Surrogate-model predictions

Ga on Ge's site next to Zr on Ge's site in alpha-quartz GeO2 (P3121) was studied in ML-estimated HSE06 (remark: shallow levels aren't counted), where its ε(0/-1) − Ev equals 1.63 eV.
A vacancy of In next to interstitial O in InGaZnO4 (P2/m) (an ordered alloy) was studied in ML-predicted HSE06 (remark: shallow levels aren't counted), where its ε(-2/-3) − Ev equals 2.38 eV.
Within ML-HSE06, Al on Si's site next to Al on Si's site in beta-Si3N4 (P63/m) (remark: shallow levels aren't counted) is found to have an Ec − ε(-1/-2) of 4.2 eV.
The (K(C) + Feᵢ) complex in 4H-SiC was studied in ML-estimated HSE06 (remark: shallow levels aren't counted), where its Ec − ε(+4/+3) equals 3.12 eV.
Fe on Hf's site next to N on O's site in HfO2 (Pca21) was studied in ML-estimated HSE06, where its pairing energy for neutral pair from neutral constituents (energy released on pairing) equals 1.34 eV.
Within ML-predicted r2SCAN, Co migration by the interstitial mechanism in BN (F-43m) (zinc-blende, charge +2) is found to have a migration barrier of 1.68 eV.
Within ML-predicted r2SCAN, interstitial Si (Siᵢ) diffusion in β-Ga₂O₃ (C2/m, No. 12) (q=+2) is found to have a migration barrier of 0.93 eV.
Within ML-r2SCAN, Va(Cu)-mediated N(Cu) diffusion in fcc Cu (Fm3̄m, No. 225) is found to have a migration barrier of 0.98 eV.
The (Na(In) + Ti(In)) complex in cubic In₂O₃ was studied in estimated HSE06, where its pairing energy for Na(In)⁻¹ + Ti(In)⁺¹ -> (Na(In)–Ti(In))⁰ (energy released on pairing) equals 0.78 eV.
The (Ge(La) + N(O)) complex in hexagonal La₂O₃ (P3̄m1, No. 164) was studied in ML-estimated HSE06, where its pairing energy for Ge(La)⁺¹ + N(O)⁺² -> (Ge(La)–N(O))⁺³ (energy released on pairing) equals 1.02 eV.
The (Sc(Ga) + Si(Ga)) complex in zinc-blende GaAs was studied in ML-predicted HSE06, where its pairing energy for Sc(Ga)⁰ + Si(Ga)⁺¹ -> (Sc(Ga)–Si(Ga))⁺¹ (energy released on pairing) equals 0.03 eV.
The (Cl(O) + Naᵢ) complex in baddeleyite (ZrO₂) was studied in estimated HSE06 (remark: shallow levels aren't counted), where its ε(+4/+2) − Ev equals 0.41 eV.